Surrogate-model predictions

Crystal  Space group  System  Functional  Remark  Result
ZnSe  F-43m  Fe migration by the interstitial mechanism, zinc-blende, charge 0  ML-predicted r²SCAN  -  migration barrier 0.51 eV
2H-WS₂  P6₃/mmc, no. 194  substitutional Ca on the W site neighboring substitutional Ta on the W site  ML-predicted HSE06  -  complex binding energy (neutral pair from neutral constituents, isolated defects minus complex) 0.5 eV
cubic BAs  -  Li interstitial neighboring a vanadium interstitial  ML-estimated HSE06  -  complex binding energy (neutral pair from neutral constituents, isolated defects minus complex) 0.69 eV
zinc-blende InP  -  vacancy-assisted diffusion of substitutional Cl on P sites, charge state +3  surrogate r²SCAN  -  migration barrier 2.19 eV
BN  F-43m  Na on B's site next to Ta on B's site  estimated HSE06  -  complex binding energy (Na_B[2-] + Ta_B[2+] → (Na_B-Ta_B)[0], isolated defects minus complex) 3.06 eV
4H-SiC  -  substitutional N on the Si site neighboring a Cu interstitial  ML-predicted HSE06  -  complex binding energy (N_Si[1-] + Cuᵢ[1+] → (N_Si-Cuᵢ)[0], isolated defects minus complex) 2.32 eV
alpha-Al₂O₃  -  substitutional Na on the Al site neighboring an Al vacancy defect  ML-estimated HSE06  -  complex binding energy (Na_Al[2-] + Vac_Al[3-] → (Na_Al-Vac_Al)[5-], isolated defects minus complex) -1.63 eV
sinoite (Si₂N₂O)  -  substitutional F on the O site neighboring substitutional Sr on the Si site  ML-predicted HSE06  shallow levels aren't counted  trap level E_t − E_v (2+/1+) 0.13 eV
hafnium zirconium oxide HfZrO₄  Pc, no. 7  substitutional N on the O site neighboring a Na interstitial, an ordered alloy  ML-predicted HSE06  shallow levels aren't counted  trap level E_t − E_v (0/1-) 5.5 eV
anatase TiO₂  -  vacancy-assisted diffusion of substitutional Ca on Ti sites, charge state -6  estimated r²SCAN  -  migration barrier 2.13 eV
α-quartz SiO2  P3221  vacancy of Si next to interstitial H  ML-HSE06  -  complex binding energy (Vac_Si[2-] + Hᵢ[1-] → (Vac_Si-Hᵢ)[3-], isolated defects minus complex) 4.68 eV
rutile GeO₂  P4₂/mnm, no. 136  substitutional I on the O site neighboring substitutional Sb on the Ge site  ML-predicted HSE06  -  complex binding energy (Fermi level at the valence band maximum, isolated defects minus complex) -1.2 eV